Estimates for ideal, clean interfaces

{"formula": "F-43m LiZnP (110)/Cmm2 V2MoO8 (010) stack", "xc": "estimated r²SCAN+rVV10", "work of separation W_sep [J/m2]": 1.52}